ML-r2SCAN predicts that MnPd₃O₈ [No. 10] has a mean electron effective mass of 1.1 electron masses.
ML-r2SCAN predicts that Hf₃Th₄Zr₂Ta₃N₁₅O₃ [No. 7] has a mean electron effective mass of 0.7 electron masses.
ML-r2SCAN+U predicts that Mn2Ga3CrO8 [R-3m] has a mean electron effective mass of 0.4 electron masses.
ML-r2SCAN predicts that Rb3ZrF7 [Cm] has a mean electron effective mass of 0.7 electron masses.
ML-r2SCAN predicts that RaCaLa₄Mn₂Se₁₀ [No. 2] has a mean electron effective mass of 1.4 electron masses.
ML-r2SCAN+rVV10 gives C6H15NO2 [P-1] a mean electron effective mass of 2.3 electron masses.
ML-r2SCAN gives NaFeAtO₆ [No. 149] a mean electron effective mass of 2.2 electron masses.
ML-r2SCAN+rVV10 gives CaIBr [Pbcm] a mean electron effective mass of 1.0 electron masses.